Machine-learning estimates, not calculations

compound	functional	work of separation [J/m²]
ilmenite-type CaSnO$_3$ (10-14)/tetragonal BaO$_2$ (001) interface	ML-r²SCAN+rVV10	0.63
R-3m Sr2NI(10-14) on C2/m BaBiO3(111)	ML-r²SCAN+rVV10	1.15
P4/nmm ThOTe(001) on Pnma SrCaGe(001)	ML-r²SCAN+rVV10	0.64
xenotime TbPO$_4$ (100)/chalcopyrite AgGaTe$_2$ (101) interface	ML-r²SCAN+rVV10	0.35